{"compound": "Co3Pd", "space_group": "P63/mmc", "system": "(0001) surface", "method": "ML-r²SCAN", "adsorption energy E_ads of S at the r2SCAN level [eV]": -1.9}